Machine-learning estimates, not calculations

ML-predicted HSE06 gives Hf on W's site next to Mg on W's site in 2H-WS2 [P63/mmc] a binding energy (positive if bound) for Hf(W)⁰ + Mg(W)⁰ ⇌ (Hf(W)–Mg(W))⁰ of 0.84 eV. ML-predicted HSE06 gives the La(Sn)–Sb(Sn) pair in tetragonal SnO a binding energy (positive if bound) for E_F = E_v + E_g/2 of 0.16 eV. ML-HSE06 predicts that N on O's site next to N on O's site in tetragonal SrTiO3 [I4/mcm] has a binding energy (positive if bound) for Fermi level at the host's own trapped hole's level of -1.71 eV. surrogate HSE06 predicts that Al on Hf's site next to As on Hf's site in monoclinic HfO2 [P21/c] has a binding energy (positive if bound) for Al(Hf)⁻ + As(Hf)⁻ ⇌ (Al(Hf)–As(Hf))²⁻ of 0.11 eV. surrogate HSE06 gives B on In's site next to W on In's site in bixbyite In2O3 [Ia-3] a binding energy (positive if bound) for E_F = E_v + E_g/2 of 0.6 eV. estimated HSE06 gives the Be(Zn)–Sr(Zn) pair in ZnSe a binding energy (positive if bound) for n-type limit, E_F = E_c of 0.24 eV. surrogate HSE06 gives the B(Ga)–Ge(Ga) pair in GaP a binding energy (positive if bound) for p-type limit, E_F = E_v of -0.01 eV. ML-predicted HSE06 gives the Al(Si)–Se(O) pair in α-quartz SiO2 [No. 154] a binding energy (positive if bound) for Al(Si)⁻ + Se(O)⁰ ⇌ (Al(Si)–Se(O))⁻ of 0.15 eV. ML-HSE06 gives the S(As)–Sc(Ga) pair in GaAs a binding energy (positive if bound) for S(As)⁺ + Sc(Ga)⁰ ⇌ (S(As)–Sc(Ga))⁺ of 0.28 eV. ML-estimated HSE06 gives Ta on B's site next to a vacancy of B in cubic BAs [F-43m] a binding energy (positive if bound) for Ta(B)⁰ + Va(B)²⁻ ⇌ (Ta(B)–Va(B))²⁻ of 1.84 eV. ML-HSE06 predicts that the C(O)–Mn(i) pair in beta-Ga2O3 [No. 12] has a binding energy (positive if bound) for C(O)⁴⁺ + Mn(i)²⁺ ⇌ (C(O)–Mn(i))⁶⁺ of -1.97 eV. surrogate HSE06 predicts that the Cd(Ga)–Mo(Ga) pair in GaN has a binding energy (positive if bound) for Cd(Ga)⁻ + Mo(Ga)⁰ ⇌ (Cd(Ga)–Mo(Ga))⁻ of 0.16 eV. ML-predicted HSE06 predicts that the Ta(Hf)–Zn(Hf) pair in HfSiO4 [No. 141] has a binding energy (positive if bound) for Ta(Hf)⁺ + Zn(Hf)²⁻ ⇌ (Ta(Hf)–Zn(Hf))⁻ of 0.77 eV. ML-estimated HSE06 predicts that the B(Si)–P(N) pair in β-Si3N4 has a binding energy (positive if bound) for B(Si)⁻ + P(N)⁺ ⇌ (B(Si)–P(N))⁰ of 1.94 eV. ML-HSE06 predicts that the Hf(Zn)–Mg(Zn) pair in ZnO has a binding energy (positive if bound) for Hf(Zn)²⁺ + Mg(Zn)⁰ ⇌ (Hf(Zn)–Mg(Zn))²⁺ of 0.02 eV. ML-estimated HSE06 predicts that an yttrium substitutional on titanium neighboring vanadium in an interstitial position in rutile TiO2 has a binding energy (positive if bound) for Y(Ti)⁻ + vanadium(i)²⁺ ⇌ (Y(Ti)–vanadium(i))⁺ of 0.26 eV. estimated HSE06 predicts that P on O's site next to Si on Zr's site in HfZrO4 [Pc] (an ordered alloy) has a binding energy (positive if bound) for E_F = E_v + E_g/2 of 1.58 eV. surrogate HSE06 gives the Mn(Al)–Zn(Al) pair in AlN a binding energy (positive if bound) for Mn(Al)⁻ + Zn(Al)⁻ ⇌ (Mn(Al)–Zn(Al))²⁻ of -0.53 eV. ML-predicted HSE06 gives the Cd(Ge)–Ga(O) pair in rutile GeO2 [No. 136] a binding energy (positive if bound) for Cd(Ge)⁰ + Ga(O)⁵⁺ ⇌ (Cd(Ge)–Ga(O))⁵⁺ of 2.8 eV. surrogate HSE06 gives the Cd(Al)–F(i) pair in theta-Al2O3 a binding energy (positive if bound) for Cd(Al)⁰ + F(i)⁰ ⇌ (Cd(Al)–F(i))⁰ of 0.78 eV. surrogate HSE06 gives a hydrogen substitutional on carbon neighboring vanadium in an interstitial position in 4H-SiC a binding energy (positive if bound) for H(C)⁻ + vanadium(i)⁰ ⇌ (H(C)–vanadium(i))⁻ of 3.08 eV. estimated HSE06 predicts that the P(Si)–Fe(i) pair in Si has a binding energy (positive if bound) for P(Si)⁺ + Fe(i)⁰ + e⁻ ⇌ (P(Si)–Fe(i))⁰ of 0.01 eV. surrogate HSE06 gives the Cl(O)–Va(O) pair in ceria (CeO2) a binding energy (positive if bound) for Cl(O)⁺ + Va(O)⁰ ⇌ (Cl(O)–Va(O))⁺ of 0.3 eV. estimated HSE06 gives the H(i)–Na(i) pair in C [No. 227] a binding energy (positive if bound) for H(i)⁰ + Na(i)⁺ ⇌ (H(i)–Na(i))⁺ of 0.48 eV. ML-HSE06 gives Ca on Si's site next to Cd on Si's site in ZrSiO4 [I41/amd] a binding energy (positive if bound) for Ca(Si)⁺ + Cd(Si)⁺ ⇌ (Ca(Si)–Cd(Si))²⁺ of 0.69 eV. ML-estimated HSE06 predicts that the Zn(Zr)–N(i) pair in baddeleyite (ZrO2) has a binding energy (positive if bound) for n-type limit, E_F = E_c of -0.52 eV. ML-estimated HSE06 gives the Ba(B)–Be(B) pair in h-BN [No. 194] a binding energy (positive if bound) for Ba(B)⁰ + Be(B)⁻ ⇌ (Ba(B)–Be(B))⁻ of 0.71 eV. estimated HSE06 predicts that the Cd(In)–Ti(In) pair in InP has a binding energy (positive if bound) for Cd(In)⁻ + Ti(In)⁺ ⇌ (Cd(In)–Ti(In))⁰ of 0.34 eV. ML-HSE06 gives the C(S)–H(i) pair in sphalerite (ZnS) a binding energy (positive if bound) for neutral pair from neutral constituents of 3.59 eV. ML-predicted HSE06 predicts that the C(Se)–H(i) pair in 2H-WSe2 has a binding energy (positive if bound) for C(Se)⁻ + H(i)⁰ ⇌ (C(Se)–H(i))⁻ of 2.91 eV. ML-HSE06 predicts that the La(Sc)–Cu(i) pair in cubic Sc2O3 has a binding energy (positive if bound) for La(Sc)⁰ + Cu(i)³⁺ ⇌ (La(Sc)–Cu(i))³⁺ of 0.16 eV. estimated HSE06 gives the B(Cd)–Zn(Cd) pair in CdTe a binding energy (positive if bound) for B(Cd)⁺ + Zn(Cd)⁰ ⇌ (B(Cd)–Zn(Cd))⁺ of 0.05 eV.